Machine-learned estimates follow: all values approximate what the named method would give, and none is a calculation or measurement. Some random noise has been added.

For Ag$_{\mathrm{Sr}}$–Sc$_{\mathrm{Ti}}$ in tetragonal SrTiO$_3$, the ML-predicted HSE06 association energy (neutral pair from neutral constituents, energy released on pairing) is about 0.11 eV.
The short answer is that the ML-predicted HSE06 binding energy E_b (> 0 is attractive) for neutral defects for W on Ce's site next to interstitial F in ceria (CeO2) (Fm-3m) is 0.9 eV.
For In(101) on TiSi-terminated Mn5Si3-type Ti5Si3(10-11) with N at an areal density of 13.9 nm^-2 where the two meet (remark: this method has passed no lab check, and failed one on pairs that react), the ML-predicted r2SCAN+rVV10 relaxed interfacial work of separation is 1.00 J/m^2.
The predicted Eb for neutral defects (isolated defects minus complex) for Hf on Si's site next to N on C's site in 4H-SiC (P63mc), using ML-predicted HSE06, is 1.3 eV.
The ML-predicted r2SCAN+rVV10 value of the work of separation (relaxed, with the impurity staying on whichever surface gives the lower energy) for C40-type TaSi2(11-21) covered first with N at a coverage of 1 ML and then with Au(111) (remark: this method has passed no lab check, and failed one on pairs that react) is 0.70 J/m^2.
The interfacial work of separation (both surfaces relaxed, impurity retained by the one that binds it more strongly) that ML-predicted r²SCAN assigns to the Cu(111)/Al-terminated 211 MAX-type Nb2AlC(0001) boundary decorated with 9.4 atoms of H per square nanometre (remark: not checked against measurements) is about 1.7 J/m^2.
In ML-predicted HSE06, the binding energy (positive if they attract) (between neutral defects) associated with a nearest-neighbor As_O–Pd_i pair in monoclinic HfO2 (P21/c) is 4.1 eV.
ML-predicted HSE06 predicts the sequential binding energy (energy with which the preformed neutral cluster holds one further neutral interstitial) for an extra Ti atom between lattice sites added to a cluster of two Sb substituted next to a vacancy in diamond cubic Si (Fd-3m) to be 1.9 eV.
What does ML-predicted r²SCAN give for the segregation energy (dopant energy at the best interface site minus that inside the semiconductor) of an interface between TiSi and Ge(110) containing a single Ti interstitial (remark: an idealized interface)? -2.3 eV.
Note on a Mn–Li defect pair (Mn_i–Li_Zr) in monoclinic O2Zr: pairing energy for neutral defects (positive means attraction) with ML-predicted HSE06 is about 6.9 eV.
Evaluating the pair binding energy (> 0 is attractive) for neutral defects for the Au$_{\mathrm{i}}$-Pd$_{\mathrm{i}}$ associate in zinc-blende SiGe (ordered arrangement of the alloy atoms) with ML-predicted HSE06 gives 1.27 eV.
According to ML-predicted r2SCAN+rVV10, the work of separation after relaxation for Y(0001) bonded to ZrO2(001) (tetragonal zirconia type) with 7.7 atoms/nm² of Ti in between (remark: this method failed a lab check: a work of adhesion's change between two substrates) equals 2.4 J/m^2.
According to ML-predicted HSE06, the attachment energy (one extra neutral interstitial joining a neutral cluster, positive if bound) for the Au_i defect bound to a dopant-vacancy complex of composition In4V in α-germanium equals 2.2 eV.
Based on ML-predicted r²SCAN, the relaxed work of separation (cost per unit area of detaching the film, with the impurity on the more favourable face) for TiN(001) in contact with Al-terminated 211 MAX-type Ti2AlC(0001) across an interface containing a sheet density of 5.2e14 F atoms per cm² (remark: not checked against measurements) is estimated at 0.80 J/m^2.
The segregation energy (energy change on moving the dopant from inside the semiconductor to its most stable interface site) for Fe at an interstitial site placed at the amorphous TiO2-on-Ge(100) interface (remark: an idealized interface; a learned potential made the glass), according to ML-predicted r²SCAN, is -1.0 eV.
Result for a vacancy whose nearest neighbours include three C and one Mg in diamond-cubic Ge (No. 227), ML-predicted HSE06 level, full dissociation energy (cost of separating the cluster into a vacancy and individual dopants, all neutral): about 2.6 eV.
The ML-predicted r²SCAN value of the best-site segregation energy for a substitutional S atom at the interface that Si(111) forms with PdGa (remark: an idealized interface) is -2.7 eV.
